Surrogate-model predictions

Task: estimate the ML-predicted HSE06 result for Bi on Ge's site next to interstitial Cl in diamond-cubic Ge (remark: shallow levels aren't counted).
Answer: +1/0 level below the conduction band minimum 0.35 eV